{"compound": "Pm-3m TbHg(100) on P-43m Cu3TaSe4(100)", "method": "ML-r2SCAN+rVV10 with HSE06 band edges", "remark": "this method failed a lab check; 4f levels left out", "electron injection barrier [eV]": 0.87}
{"compound": "tetragonal NbAs(103)/orthorhombic La2TiO5(100) interface", "method": "ML-r2SCAN+rVV10 with HSE06 band edges", "remark": "this method failed a lab check", "electron injection barrier [eV]": 1.70}
{"compound": "tetragonal TaMoN(001)/tetragonal ThOTe(001) interface", "method": "ML-r2SCAN+rVV10 with HSE06 band edges", "remark": "this method failed a lab check", "electron injection barrier [eV]": -0.38}
{"compound": "tetragonal BaNb7O9(001)/TiSi2-type RuAl2(001) interface", "method": "ML-r2SCAN+rVV10 with HSE06 band edges", "remark": "this method failed a lab check", "electron injection barrier [eV]": 0.70}
{"compound": "hexagonal Ta5N6(10-10)/cubic ZnSe(111)A interface", "method": "ML-r2SCAN+rVV10 with HSE06 band edges", "remark": "this method failed a lab check", "electron injection barrier [eV]": 0.54}
{"compound": "P4/nmm InBi(001) on Fm-3m MgO(100)", "method": "ML-r2SCAN+rVV10 with HSE06 band edges", "remark": "this method failed a lab check", "electron injection barrier [eV]": 4.57}
{"compound": "tetragonal TaO2(100)/tetragonal CuGaS2(110) interface", "method": "ML-r2SCAN+rVV10 with HSE06 band edges", "remark": "this method failed a lab check", "electron injection barrier [eV]": 0.87}
{"compound": "CsCl-type LiTl(110)/X1-La2SiO5(10-1) interface", "method": "ML-r2SCAN+rVV10 with HSE06 band edges", "remark": "this method failed a lab check", "electron injection barrier [eV]": 1.91}
{"compound": "cubic ScAs(100)/rhombohedral NaYS2(10-14) interface", "method": "ML-r2SCAN+rVV10 with HSE06 band edges", "remark": "this method failed a lab check", "electron injection barrier [eV]": 1.07}
{"compound": "monoclinic NbAs2(001)/monoclinic Y2SiO5(11-1) interface", "method": "ML-r2SCAN+rVV10 with HSE06 band edges", "remark": "this method failed a lab check", "electron injection barrier [eV]": 1.88}
{"compound": "orthorhombic NiGe(101)/chalcopyrite ZnSnSb2(110) interface", "method": "ML-r2SCAN+rVV10 with HSE06 band edges", "remark": "this method failed a lab check", "electron injection barrier [eV]": 0.22}
{"compound": "Pm-3m VTc(100) on R-3m LaCuO2(01-12)", "method": "ML-r2SCAN+rVV10 with HSE06 band edges", "remark": "this method failed a lab check", "electron injection barrier [eV]": 1.23}
{"compound": "bcc Nb(110)/rock-salt MgO(100) interface", "method": "ML-r2SCAN+rVV10 with HSE06 band edges", "remark": "this method failed a lab check", "electron injection barrier [eV]": 2.61}
{"compound": "P63/mmc Tl(10-10) on R-3m Bi2Te3(0001)", "method": "ML-r2SCAN+rVV10 with HSE06 band edges", "remark": "this method failed a lab check", "electron injection barrier [eV]": -0.86}
{"compound": "Fm-3m TiC(100) on P-3m1 BaMg2Sb2(0001)", "method": "ML-r2SCAN+rVV10 with HSE06 band edges", "remark": "this method failed a lab check", "electron injection barrier [eV]": 0.84}
{"compound": "tetragonal Ta2Se(001)/monoclinic GdNbO4(010) interface", "method": "ML-r2SCAN+rVV10 with HSE06 band edges", "remark": "this method failed a lab check; 4f levels left out", "electron injection barrier [eV]": 0.99}
{"compound": "cubic HfC(100)/tetragonal BiOI(001) interface", "method": "ML-r2SCAN+rVV10 with HSE06 band edges", "remark": "this method failed a lab check", "electron injection barrier [eV]": -0.47}
{"compound": "hexagonal NbN(10-10)/cubic BeS(110) interface", "method": "ML-r2SCAN+rVV10 with HSE06 band edges", "remark": "this method failed a lab check", "electron injection barrier [eV]": 2.46}
{"compound": "orthorhombic TiSi(110)/tetragonal BaZrN2(001) interface", "method": "ML-r2SCAN+rVV10 with HSE06 band edges", "remark": "this method failed a lab check", "electron injection barrier [eV]": 0.10}
{"compound": "body-centered tetragonal In(001)/tetragonal ThOTe(001) interface", "method": "ML-r2SCAN+rVV10 with HSE06 band edges", "remark": "this method failed a lab check", "electron injection barrier [eV]": -0.24}
{"compound": "orthorhombic BiTi8O7(010)/orthorhombic SrN6(113) interface", "method": "ML-r2SCAN+rVV10 with HSE06 band edges", "remark": "this method failed a lab check", "electron injection barrier [eV]": 1.32}
{"compound": "tetragonal NbAs(001)/skutterudite CoSb3(110) interface", "method": "ML-r2SCAN+rVV10 with HSE06 band edges", "remark": "this method failed a lab check", "electron injection barrier [eV]": 0.68}
{"compound": "P63/mmc Ti2GaN(0001) on P42/mnm CoF2(110)", "method": "ML-r2SCAN+rVV10 with HSE06 band edges", "remark": "this method failed a lab check", "electron injection barrier [eV]": 2.45}
{"compound": "fcc Co(111)/orthorhombic AlGaN2(010) [wurtzite (10-10)] interface", "method": "ML-r2SCAN+rVV10 with HSE06 band edges", "remark": "this method failed a lab check", "electron injection barrier [eV]": 2.10}